The numbers that follow are not calculations or measurements: all are machine-learned estimates of what the specified method would give. Some random noise has been added.

For Ga-site vanadium next to Ga-site As in beta-Ga2O3, the pair binding energy (positive means attraction) for neutral defects at the surrogate DFT-HSE06 level of theory is 0.4 eV.
The segregation energy per dopant atom that surrogate DFT-r2SCAN assigns to one zinc atom in an interstitial position at the interface that Ge(001) forms with NiSi2 (remark: an idealized interface) is -2.49 eV.
Method: surrogate r2SCAN+rVV10; property: work of separation (relaxed separated slabs minus the joined interface, per unit area, with the impurity on its preferred side); structure: the Nb(110)/Ti-terminated 211 MAX-type Ti2AlN(0001) stack with 6.5e14 aluminum atoms per square centimetre between the layers (remark: this method has passed no lab check, and failed one on pairs that react); value: 3.30 J/m².
Note that the surrogate DFT-HSE06 binding energy (positive if they attract) (between neutral defects) for the Bi–Cl complex (Bi_{Ge}–Cl_{Ge}) in diamond-cubic Ge is 1.2 eV.
For a pair made of a substitutional magnesium atom and a substitutional tin atom in diamond-cubic Ge (Fd-3m), the binding energy Eb (isolated defects minus complex) for neutral pair from neutral constituents expected from surrogate DFT-HSE06 is 0.6 eV.
Evaluating the work of separation for TiN(001) deposited over 1.0e15 boron atoms per square centimetre on FeB-type TiB(210) (remark: this method has passed no lab check, and failed one on pairs that react) with surrogate r2SCAN+rVV10 gives 1.84 J/m².
In this work, the binding energy of the complex (positive means attraction) for neutral defects for the Li–Fe complex (Li_Ge–Fe_Ge) in zinc-blende SiGe (F-43m, compositionally ordered alloy) at the surrogate DFT-HSE06 level is 0.9 eV.
The predicted film-substrate work of separation (including relaxation, with the impurity remaining on the surface where it is more stable) for the Ta(110)/anti-rutile-type Ti2N(111) interface with oxygen at a coverage of 0.44 ML (remark: this method has passed no lab check, and failed one on pairs that react), using surrogate r2SCAN+rVV10, is about 2.5 J/m².
Note that the surrogate DFT-HSE06 Eb (neutral pair from neutral constituents, positive means attraction) for interstitial F next to interstitial Mn in alpha-SnO (P4/nmm) is 0.97 eV.
Modelling Sr(001) on rock salt-type ZrN(110) with 8.3 oxygen atoms per square nanometre trapped beneath the film (remark: this method has passed no lab check, and failed one on pairs that react) with surrogate r2SCAN+rVV10, one finds that the impurity-modified work of separation is 2.2 J/m².
The surrogate DFT-r2SCAN data give the work of separation for Ag(001) on B-type pentoxide-type Nb2O5(111) with hydrogen at a coverage of 0.58 ML trapped beneath the film (remark: not checked against measurements) as 0.48 J/m².
With surrogate DFT-r2SCAN, the interfacial segregation energy (energy at the preferred interface site, taking the semiconductor interior as zero) for substitutional selenium on the Ge site at the Ge(001) face beneath a layer of FeGe (remark: an idealized interface) is -2.4 eV.
For a system consisting of a complex of interstitial Cr and As-site O in cubic BAs, the surrogate DFT-HSE06 pairing energy for neutral defects (energy released on pairing) is 2.25 eV.
Note that the surrogate DFT-HSE06 binding energy Eb for neutral defects (positive = bound) for a nearest-neighbor Be_Zn–Zn_i pair in zinc telluride (ZnTe) is 0.8 eV.
Note that the surrogate r2SCAN+rVV10 relaxed separation work (lower of the values for leaving the impurity on the film or on the substrate) for Cu(111) deposited over chlorine impurities at 2.6e14 cm⁻² on SrO-terminated cubic perovskite-type SrTiO3(001) (remark: this method failed a lab check: a work of adhesion's change between two substrates) is about 0.75 J/m².
Surrogate DFT-HSE06 puts the binding energy (positive if they attract) (between neutral defects) for a chromium–niobium defect pair (Cr_i–Nb_Ge) in diamond-cubic germanium at 1.75 eV.
For Ru(0001) in contact with delafossite-type PdCoO2(01-12) across an interface containing 1/4 ML of magnesium (remark: not checked against measurements), we find the surrogate DFT-r2SCAN relaxed adhesion energy (work per area to split the interface, minimized over which surface keeps the impurity) to be 1.49 J/m².
When a pair made of a vacant O site and a substitutional Cr impurity at the Zr site in monoclinic ZrO2 (#14) is treated with surrogate DFT-HSE06, the binding energy (positive if they attract) (between neutral defects) is 3.6 eV.
